crystal & space group & system & functional & remark & result \\
\hline
MoRh$_{7}$ intermetallic & P$\bar{6}$m2 & - & ML-r2SCAN & - & shear elastic modulus 134 GPa \\
Ba$_{2}$Sn$_{16}$In intermetallic & R3m & - & ML-r2SCAN & - & formation energy per atom -0.17 eV atom⁻¹ \\
TlDyTe$_{2}$ (thallium dysprosium telluride) & R$\bar{3}$m & (0001) slab & ML-r2SCAN & - & specific surface energy 0.19 J/m² \\
InRuO$_{4}$ (indium ruthenium oxide) & I4$_{1}$md & - & ML-HSE06 & - & predicted band gap E$_{g}$ 1.53 eV \\
crystalline PdTi on a-ZrO$_{2}$, with 2 interfacial O atoms per nm² & - & - & ML-r2SCAN & a learned potential made the glass; this method failed a lab check & effective work function 3.75 eV \\
Ca$_{8}$Pd$_{23}$AuO$_{32}$ (calcium palladium gold oxide) & I$\bar{4}$m2 & - & ML-r2SCAN & - & shear elastic modulus 66 GPa \\
Li2HgSnTe2S2 & Fmm2 & - & ML-r2SCAN & - & predicted band gap E$_{g}$ 0.86 eV \\
YBiSe$_{3}$ (yttrium bismuth selenide) & P2$_{1}$/m & - & ML-r2SCAN+rVV10 & - & conduction-band effective mass 0.59 m_0 \\
amorphous P55Y45 oxynitride with 30% N & - & - & ML-r2SCAN+rVV10 & a learned potential made the glass & mass density (ρ) 3.99 g cm⁻³ \\
LiHg$_{2}$GaS$_{4}$ (lithium mercury gallium sulfide) & I$\bar{4}$ & - & ML-r2SCAN & - & static dielectric constant κ 13.9 \\
Ge/GaAs0.6875P0.3125 on Ge(001) & - & - & ML-HSE06 + spin-orbit coupling & this method failed a lab check & conduction-band edge of the second layer above that of the first layer 0.12 eV \\
Ta$_{4}$PtC$_{3}$ (tantalum platinum carbide) & P6$_{3}$/mmc & - & ML-r2SCAN & - & predicted band gap E$_{g}$ 0.00 eV \\